Neural-network predictions for possibly hypothetical materials (not calculations).

With ML-DFT-r2SCAN, we obtain for Cl solute in Co at 900 K a grain boundary segregation free energy of -1.21 eV.
With ML-DFT-r2SCAN, we obtain for N solute in Cu at 900 K a grain boundary segregation free energy of -0.56 eV.
With ML-DFT-r2SCAN, we obtain for Mn solute in Ni at 800 K a grain boundary segregation free energy of -0.21 eV.
With ML-DFT-r2SCAN, we obtain for Li solute in Pt at 500 K a grain boundary segregation free energy of 0.00 eV.
With ML-DFT-r2SCAN, we obtain for Br solute in Cu at 550 K a grain boundary segregation free energy of -1.14 eV.
Calculations on P in Pt at 500 K with ML-DFT-r2SCAN yield a grain boundary segregation free energy of -1.46 eV.
With ML-DFT-r2SCAN, we obtain for Cd solute in W at 450 K a grain boundary segregation free energy of -1.47 eV.
With ML-DFT-r2SCAN, we obtain for Zn in Al at 650 K a grain boundary segregation free energy of -0.16 eV.
Calculations on Hg solute in Ag at 800 K with ML-DFT-r2SCAN yield a grain boundary segregation free energy of -0.13 eV.
With ML-DFT-r2SCAN, we obtain for Sb solute in Cu at 650 K a grain boundary segregation free energy of -0.72 eV.
Calculations on Ge solute in W at 450 K with ML-DFT-r2SCAN yield a grain boundary segregation free energy of -1.53 eV.
Calculations on Pd solute in Al at 850 K with ML-DFT-r2SCAN yield a grain boundary segregation free energy of -0.37 eV.